Surrogate-model predictions for real and hypothetical materials.

ML-r2SCAN with hybrid band edges run on In2AsP–a-B0.6Si0.4O1.7 interface (remark: a learned potential made the glass; this method failed a lab check) finished: electron injection barrier = 5.11 eV
ML-HSE06 hybrid DFT run on hexagonal YTaBiSbO8 [P6322] finished: E_f = -2.31 eV atom⁻¹
ML-r2SCAN+rVV10 run on rhombohedral Si3GePS4 [R-3m], neutral germanium vacancy (V(Ge)), in the germanium-rich limit finished: formation enthalpy = 1.08 eV
ML-r2SCAN meta-GGA run on hexagonal WDyC3 [P6/mmm] (remark: 4f levels left out) finished: predicted VBM–CBM gap = 0.00 eV
ML-r2SCAN+rVV10 with HSE06 band edges run on LaRu2(111)/4H SiC(10-10) interface (remark: this method failed a lab check) finished: Ec − EF at the interface = 1.80 eV
ML-r2SCAN+rVV10 run on tetragonal Rb3Bi2YSe6 [I-4] finished: valence-band hole effective mass = 1.09 mₑ
ML-r2SCAN with hybrid band edges run on 1L MoSe2–a-Mg0.6Dy0.4O1.46N0.16 interface (remark: a learned potential made the glass; this method failed a lab check; 4f levels left out) finished: electron injection barrier = 2.66 eV
ML-r2SCAN meta-GGA run on Al [Fm-3m], dilute S solute finished: impurity solution energy relative to its pure element = 0.82 eV
ML-DFT (PBEsol) run on GaRb2 [Immm] finished: electrical resistivity at 300 K = 36.2 μΩ·cm
ML-r2SCAN meta-GGA run on hexagonal ordered Hf1.5Ti0.5B2N (20-21) surface [P-6m2] finished: vacuum work function = 3.75 eV
ML-r2SCAN meta-GGA run on tetragonal Mg4ZnPd3 [P4/mmm] finished: modulus of rigidity (G) = 33.8 GPa
ML-r2SCAN meta-GGA run on La3Sc6Mn4Pt8 [Fm-3m] finished: K0 = 101 GPa